Every entry in this file is a machine-learned estimate of what the listed functional would return, not a calculated or measured result. Some random noise has been added.

According to ML-r2SCAN, the segregation energy (best interface site versus semiconductor bulk, negative values favour pile-up) for the amorphous HfTiO4/Si(001) interface with Be substituting for Si (remark: an idealized interface; a learned potential made the glass) equals -1.1 eV.
Property: solute segregation energy (energy with the dopant at its preferred interface site less that with it in the semiconductor); system: an interface between YCu2 and SiGe(001) containing Ga on a host lattice site (remark: an idealized interface); ML-r2SCAN value: -0.49 eV.
What does ML-r2SCAN give for the dopant segregation energy (positive if the dopant prefers the semiconductor interior to every interface site) of YGa6 on Si(001) with an extra Ti atom between lattice sites at the interface (remark: an idealized interface)? -0.7 eV.
For the segregation energy (energy change on moving the dopant from inside the semiconductor to its most stable interface site) for interstitial Hf at the interface of Si(001) with an overlayer of Yb (remark: an idealized interface), the ML-r2SCAN value is about -1.10 eV.
With the ML-r2SCAN functional, the solute segregation energy (energy with the dopant at its preferred interface site less that with it in the semiconductor) for V3Si on Si(110) with one Al atom in an interstitial position at the interface (remark: an idealized interface) works out to -2.6 eV.
ML-r2SCAN best-site segregation energy (interface minus semiconductor interior) for As on the Si sublattice at the interface of V on Si(110) (remark: an idealized interface): -0.64 eV.
We report the ML-r2SCAN segregation energy per atom (most stable interface position minus a position inside the semiconductor) for substitutional S on the Si site at the SiGe(110) face beneath a layer of Sc3Si5 (AlB2 type with ordered vacancies) (remark: an idealized interface) as about -3.2 eV.
Note that the ML-r2SCAN best-site segregation energy (interface minus semiconductor interior) for an interstitial Ni atom at the interface of Si(001) with an overlayer of Rh (remark: an idealized interface) is about -1.3 eV.
System: one P atom in place of a host Si atom at the interface between RhGe and SiGe(110) (remark: an idealized interface); functional: ML-r2SCAN; interface segregation energy (referenced to the dopant inside the semiconductor, negative if the best interface site attracts it): -1.30 eV.
This section concerns an interstitial Hf atom located at the Si(110)/ScSn2 boundary (remark: an idealized interface), whose bulk-to-interface segregation energy in ML-r2SCAN is about -1.9 eV.
According to ML-r2SCAN, the best-site segregation energy for Bi substituting for Si at the buried interface of Ru (hcp)-covered Si(111) (remark: an idealized interface) equals -1.0 eV.
With ML-r2SCAN, the interface segregation energy for Sn on the Si sublattice at the junction of Ca and Si(001) (remark: an idealized interface) is -1.4 eV.
Using ML-r2SCAN, we find that the dopant segregation energy (positive if the dopant prefers the semiconductor interior to every interface site) for a substitutional In atom at the boundary between Si(001) and a film of amorphous Sc0.9Al0.1O1.5 (remark: an idealized interface; a learned potential made the glass) is -0.29 eV.
Going by ML-r2SCAN, the segregation energy (best interface site versus semiconductor bulk, negative values favour pile-up) for Zr3Cu4Si2 (relaxed from COD 1539121) on Si(110) with the C interstitial at the interface (remark: an idealized interface) should be -2.8 eV.
The ML-r2SCAN prediction for the segregation energy (minimum dopant energy over interface sites minus its energy within the semiconductor) of Sn at a site normally held by Si in the interfacial region of BaGe/Si(111) (remark: an idealized interface) is about -0.53 eV.
